Estimated by a model fitted to DFT

Zr5Al3C(0001) [P63/mcm]/LaH2(111) [Fm-3m] junction / ML-predicted r2SCAN+rVV10 / work of interfacial separation 2 J m⁻²
P6/mmm TaB2(0001) on P63/mmc NbSe2(0001) / ML-predicted r2SCAN+rVV10 / work of interfacial separation 2.5 J m⁻²
Pm-3m ThRh3(111) on P-421c Pd4S(100) / ML-predicted r2SCAN+rVV10 / work of interfacial separation 3.6 J m⁻²
Fm-3m ScSe(100) on Pm-3m FeRh(110) / ML-predicted r2SCAN+rVV10 / work of interfacial separation 1.8 J m⁻²
PbTiO3(100) [Pm-3m]/ZnGa2Se4(100) [I-4] junction / ML-predicted r2SCAN+rVV10 / work of interfacial separation 0.3 J m⁻²
Ti(10-11) [P63/mmc]/Na2PtO2(011) [Immm] junction / ML-predicted r2SCAN+rVV10 (remark: this method failed a lab check: work of separation) / work of interfacial separation 1.5 J m⁻²
Ta3N5(001) [Cmcm]/TlF(100) [Pbcm] junction / ML-predicted r2SCAN+rVV10 / work of interfacial separation 0.6 J m⁻²
Pd(110) [Fm-3m]/CoSi2(110) [Fm-3m] junction / ML-predicted r2SCAN+rVV10 / work of interfacial separation 4.3 J m⁻²
CaAg(001) [Cmcm]/InN(11-20) [P63mc] junction / ML-predicted r2SCAN+rVV10 (remark: this method failed a lab check: work of separation) / work of interfacial separation 1.7 J m⁻²
CoSn2(100) [I4/mcm]/Cu2O(111) [Pn-3m] junction / ML-predicted r2SCAN+rVV10 (remark: this method failed a lab check: work of separation) / work of interfacial separation 1.4 J m⁻²
Co(111) [Fm-3m]/HfB12(111) [Fm-3m] junction / ML-predicted r2SCAN+rVV10 / work of interfacial separation 5.6 J m⁻²
Ir(100) [Fm-3m]/CuAl2(110) [I4/mcm] junction / ML-predicted r2SCAN+rVV10 / work of interfacial separation 5.7 J m⁻²
ZrSi2(010) [Cmcm]/AgCuS(010) [Cmcm] junction / ML-predicted r2SCAN+rVV10 (remark: this method failed a lab check: work of separation) / work of interfacial separation 2.3 J m⁻²
BaMg2Bi2(0001) [P-3m1]/Bi2GeTe4(0001) [R-3m] junction / ML-predicted r2SCAN+rVV10 / work of interfacial separation 0.4 J m⁻²
Na(100) [Im-3m]/TaAs(101) [I41md] junction / ML-predicted r2SCAN+rVV10 / work of interfacial separation 1.5 J m⁻²
ZrGe(010) [Pnma]/NbPd3(112) [I4/mmm] junction / ML-predicted r2SCAN+rVV10 / work of interfacial separation 3.3 J m⁻²
ZrSiSe(001) [P4/nmm]/MnPt(001) [P4/mmm] junction / ML-predicted r2SCAN+rVV10 / work of interfacial separation 1.6 J m⁻²
MgCu2(111) [Fd-3m]/Cu2ZnSiTe4(001) [I-42m] junction / ML-predicted r2SCAN+rVV10 (remark: this method failed a lab check: work of separation) / work of interfacial separation 1.3 J m⁻²
Im-3m Ta(110) on P42/nmc HfO2(001) / ML-predicted r2SCAN+rVV10 (remark: this method failed a lab check: work of separation) / work of interfacial separation 2.3 J m⁻²
Nb2C(100) [Pnma]/ScNbO4(010) [P2/c] junction / ML-predicted r2SCAN+rVV10 (remark: this method failed a lab check: work of separation) / work of interfacial separation 2.1 J m⁻²
HfGe2(010) [Cmcm]/CdF2(110) [Fm-3m] junction / ML-predicted r2SCAN+rVV10 (remark: this method failed a lab check: work of separation) / work of interfacial separation 1.7 J m⁻²
I4/mmm Ca4As2O(001) on F-43m Li2AgSb(100) / ML-predicted r2SCAN+rVV10 / work of interfacial separation 1.3 J m⁻²
HgIn(11-20) [R-3m]/CdSe(110) [F-43m] junction / ML-predicted r2SCAN+rVV10 (remark: this method failed a lab check: work of separation) / work of interfacial separation 0.6 J m⁻²
Ag(111) [Fm-3m]/Ta2N(0001) [P-31m] junction / ML-predicted r2SCAN+rVV10 / work of interfacial separation 3.2 J m⁻²